Calculated results with some random noise added

[approximate r²SCAN] aluminum(III) oxide in C2/m, vacancy-mediated C diffusion on the O sublattice, θ-phase, q=0 (remark: r2SCAN's barrier changed by +0.39 eV from the smaller supercell to the larger, so it may not be converged in the cell's size): E_m along [0 1 0] = 3.22 eV
[approximate HSE] C in Fd-3m, Sn migration by the vacancy mechanism, diamond-cubic, on C's site, paired with a vacancy of C, charge -2 (remark: r2SCAN's barrier changed by -0.90 eV from the smaller supercell to the larger, so it may not be converged in the cell's size): energy barrier for three-dimensional migration = 10.22 eV
[approximate r²SCAN] titanium(IV) oxide in I4_1/amd, He hopping between interstitial positions, anatase, q=0: energy barrier for three-dimensional migration = 0.42 eV
[approximate HSE] cadmium(II) telluride in F-43m, Br hopping between interstitial positions, zinc-blende, q=-1: energy barrier for three-dimensional migration = 1.29 eV
[approximate r²SCAN] titanium in P6_3/mmc, H hopping between interstitial positions, hcp: energy barrier for three-dimensional migration = 0.21 eV
[approximate HSE] zinc telluride in F-43m, Ti hopping between interstitial positions, zinc-blende, q=+1, unpaired electrons: 3: energy barrier for three-dimensional migration = 1.38 eV
[approximate HSE] diindium trioxide in Ia-3, vacancy-mediated Ga diffusion on the In sublattice, bixbyite, q=-3: energy barrier for three-dimensional migration = 1.91 eV
[approximate HSE] disilicon dinitride oxide in Cmc2_1, Au hopping between interstitial positions, orthorhombic, q=+1: E_m along [0 0 1] = 0.7 eV